Machine-learning estimates, not calculations

{"compound": "zinc blende ZnTe", "space_group": "F-43m, cubic", "system": "indium interstitial migration, 1+ charge state", "method": "ML-predicted HSE06 hybrid DFT", "migration barrier [eV]": 1.04}
{"compound": "wurtzite gallium(III) nitride", "space_group": "P63mc, hexagonal", "system": "silver interstitial migration, 2+ charge state", "method": "ML-predicted r2SCAN meta-GGA", "migration barrier [eV]": 0.81}
{"compound": "rhombohedral yttrium oxide fluoride", "space_group": "R-3m, rhombohedral", "system": "boron interstitial migration, 1+ charge state", "method": "estimated r2SCAN meta-GGA", "migration barrier [eV]": 1.07}
{"compound": "YF3", "space_group": "Pnma", "system": "Pd migration by the interstitial mechanism, orthorhombic, charge +2", "method": "estimated HSE06 hybrid DFT", "migration barrier [eV]": 1.93}
{"compound": "ordered ferroelectric Hf0.5Zr0.5O2", "space_group": "Pc, monoclinic", "system": "aluminum interstitial migration, 1+ charge state", "method": "ML-predicted r2SCAN meta-GGA", "migration barrier [eV]": 1.98}
{"compound": "3C-carborundum", "space_group": "F-43m, cubic", "system": "diffusion of the S_C-V_C complex, neutral charge state", "method": "ML-predicted r2SCAN meta-GGA", "migration barrier [eV]": 4.19}
{"compound": "diamond-cubic carbon", "space_group": "Fd-3m, cubic", "system": "silver interstitial migration, neutral charge state", "method": "ML-predicted r2SCAN meta-GGA", "migration barrier [eV]": 1.92}
{"compound": "ZnO", "space_group": "P63mc", "system": "H migration by the interstitial mechanism, wurtzite, charge -1", "method": "estimated r2SCAN meta-GGA", "migration barrier [eV]": 1.05}
{"compound": "bixbyite scandium(III) oxide", "space_group": "Ia-3, cubic", "system": "bromine interstitial migration, 1+ charge state", "method": "ML-estimated HSE06 hybrid DFT", "migration barrier [eV]": 1.67}
{"compound": "wurtzite beryllia", "space_group": "P63mc, hexagonal", "system": "molybdenum interstitial migration, neutral charge state", "method": "surrogate HSE06 hybrid DFT", "migration barrier [eV]": 1.81}
{"compound": "WSe2", "space_group": "P63/mmc", "system": "S migration by the interstitial mechanism, bulk 2H, charge +2", "method": "ML-predicted HSE06 hybrid DFT", "migration barrier [eV]": 1.14}
{"compound": "rutile stannic oxide", "space_group": "P42/mnm, tetragonal", "system": "iron interstitial migration, 4+ charge state", "method": "estimated r2SCAN meta-GGA", "migration barrier [eV]": 1.19}
{"compound": "fcc aluminium", "space_group": "Fm-3m, cubic", "system": "diffusion of the N_Al-V_Al complex", "method": "surrogate r2SCAN meta-GGA", "migration barrier [eV]": 1.42}
{"compound": "tetragonal zirconium oxide", "space_group": "P42/nmc, tetragonal", "system": "silver interstitial migration, 1+ charge state", "method": "ML-HSE06 hybrid DFT", "migration barrier [eV]": 1.53}
{"compound": "tetragonal stannous oxide", "space_group": "P4/nmm, tetragonal", "system": "rhenium interstitial migration, 1+ charge state", "method": "ML-r2SCAN meta-GGA", "migration barrier [eV]": 1.49}
{"compound": "zinc blende aluminium arsenide", "space_group": "F-43m, cubic", "system": "palladium interstitial migration, neutral charge state", "method": "ML-predicted r2SCAN meta-GGA", "migration barrier [eV]": 0.5}
{"compound": "diamond-cubic germanium", "space_group": "Fd-3m, cubic", "system": "diffusion of the Ni_Ge-V_Ge complex, neutral charge state", "method": "surrogate r2SCAN meta-GGA", "migration barrier [eV]": 0.98}
{"compound": "Al2O3", "space_group": "R-3c", "system": "Br migration by the vacancy mechanism, corundum, on O's site, paired with a vacancy of O, charge +3", "method": "ML-predicted HSE06 hybrid DFT", "migration barrier [eV]": 2.59}
{"compound": "bulk 2H-molybdenum(IV) sulfide", "space_group": "P63/mmc, hexagonal", "system": "aluminum interstitial migration, 3+ charge state", "method": "ML-estimated HSE06 hybrid DFT", "migration barrier [eV]": 1.26}
{"compound": "diamond-cubic elemental silicon", "space_group": "Fd-3m, cubic", "system": "tantalum interstitial migration, 3+ charge state", "method": "estimated HSE06 hybrid DFT", "migration barrier [eV]": 1.97}
{"compound": "zinc blende ZnSe", "space_group": "F-43m, cubic", "system": "diffusion of the Zr_Zn-V_Zn complex, neutral charge state", "method": "ML-estimated HSE06 hybrid DFT", "migration barrier [eV]": 1.63}
{"compound": "GeO2", "space_group": "P42/mnm", "system": "Pt migration by the interstitial mechanism, rutile, charge +1", "method": "estimated r2SCAN meta-GGA", "migration barrier [eV]": 0.69}
{"compound": "rhombohedral lithium metatantalate", "space_group": "R3c, rhombohedral", "system": "sulfur interstitial migration, 2+ charge state", "method": "ML-r2SCAN meta-GGA", "migration barrier [eV]": 1.36}
{"compound": "α-quartz silicon dioxide", "space_group": "P3221, trigonal", "system": "gallium interstitial migration, neutral charge state", "method": "ML-r2SCAN meta-GGA", "migration barrier [eV]": 0.61}